# A fitted model's guesses for materials that may not exist (not simulated directly)

According to ML-r2SCAN+rVV10, melt-quenched amorphous Ge$_{20}$Sb$_{9}$S$_{71}$ (at.%) (remark: a learned potential made the glass) has a volumetric mass density of 2.85 g cm⁻³. At the ML-DD-RSH-CAM level, the point defect Nb$_{i}$ in AcNbO$_{4}$ (space group I4$_{1}$/a, no. 88) (remark: further charges may be stable) shows a (+1/0) thermodynamic transition level above the valence band edge of 5.46 eV. At the ML-r2SCAN level, Cs2Sn2Se2S (space group C2/m) shows a bulk modulus K of 14.9 GPa. At the ML-r2SCAN with HSE06 band edges level, N on O's site in Ba3Y2O6 (space group I4/mmm) (in the growth that favours it most) (remark: further charges may be stable) shows a defect formation energy at mid-gap of 1.59 eV. At the ML-HSE06 level, interstitial Se in Ca4SSe3 (space group P-43m) (remark: further charges may be stable) shows a (+1/0) thermodynamic transition level above the valence band edge of 0.53 eV. According to ML-HSE06 with spin–orbit coupling, the In$_{0.0625}$Ga$_{0.9375}$As–In$_{0.4375}$Ga$_{0.5625}$P heterointerface (substrate: GaAs(001)) (remark: this method failed a lab check) has a conduction band offset of In$_{0.4375}$Ga$_{0.5625}$P with respect to In$_{0.0625}$Ga$_{0.9375}$As of 0.29 eV. According to ML-r2SCAN, Sr(NO3)2 (space group Fdd2) has a formation energy of -1.08 eV atom⁻¹. According to ML-r2SCAN, amorphous Al56Ge35Ti9 oxide (remark: a learned potential made the glass) has a static relative permittivity ε$_{r}$ of 9.3. At the ML-r2SCAN+rVV10 with HSE06 band edges level, NiWO$_{4}$(120) deposited on rhombohedral Al$_{2}$O$_{3}$(11-23) shows a valence band offset of NiWO$_{4}$ with respect to Al$_{2}$O$_{3}$ of 0.25 eV. At the ML-r2SCAN+rVV10 level, C$_{14}$H$_{10}$MnN$_{6}$O$_{4}$ (space group Cc, no. 9) shows an average electron effective mass of 7.2 mₑ. According to ML-r2SCAN, Al on F-terminated diamond(110) has an energy per unit interface area of -3.95 J/m2. According to ML-r2SCAN with HSE06's shift, amorphous Ta38Pb32Zr30 oxide (remark: a learned potential made the glass; this method failed a lab check) has a predicted Tauc optical gap of 4.05 eV. At the ML-r2SCAN+rVV10 with HSE06 band edges level, P-1 HfZrO4(001) [baddeleyite (001)] on P63/mmc MoTe2(0001) shows a valence band offset of HfZrO$_{4}$ with respect to MoTe$_{2}$ of -2.81 eV. According to an ML model of a dielectric-dependent hybrid with spin–orbit coupling, the β-In$_{0.5}$Ga$_{1.5}$O$_{3}$–β-Al$_{0.25}$Ga$_{1.75}$O$_{3}$ heterointerface (substrate: β-Al$_{0.5}$In$_{0.5}$GaO$_{3}$(001)) (remark: this method failed a lab check) has a conduction band offset of β-Al$_{0.25}$Ga$_{1.75}$O$_{3}$ with respect to β-In$_{0.5}$Ga$_{1.5}$O$_{3}$ of 0.37 eV. At the ML-r2SCAN+rVV10 with HSE06 band edges level, the point defect Sn$_{Bi}$ in BiB$_{3}$Te$_{6}$ (space group Ama2, no. 40) (at the chemical potential limit most favorable to the defect) (remark: further charges may be stable) shows a defect formation energy at mid-gap of 0.20 eV. At the ML-r2SCAN level, Na3La7Hf2O16 (space group P1) (at 300 K) shows an isotopically pure κ$_{ph}$ of 3.03 W/m·K.